Machine-learning estimates, not calculations

monoclinic HfO2 (space group P21/c), O on Hf's site next to interstitial O
functional: ML-predicted hybrid DFT (HSE06)
remark: shallow levels aren't counted
(+/0) charge transition level above the VBM: 1.29 eV

wurtzite gallium mononitride (space group P6₃mc), defect pair of a C substitutional on N and Cr at an interstitial site
functional: surrogate hybrid DFT (HSE06)
pair binding energy (energy cost of separating the pair) for (C(N)-Crᵢ)²⁺ from C(N)⁰ + Crᵢ²⁺: 2.03 eV

4H-carborundum, defect pair of a S substitutional on C and Li at an interstitial site
functional: ML-predicted hybrid DFT (HSE06)
pair binding energy (energy cost of separating the pair) for (S(C)-Liᵢ)⁺ from S(C)⁰ + Liᵢ⁺: 1.13 eV

sapphire (aluminum(III) oxide), defect pair of a Be substitutional on Al and a Nb substitutional on Al
functional: ML-estimated hybrid DFT (HSE06)
pair binding energy (energy cost of separating the pair) for (Be(Al)-Nb(Al))²⁻ from Be(Al)⁻ + Nb(Al)⁻: -0.17 eV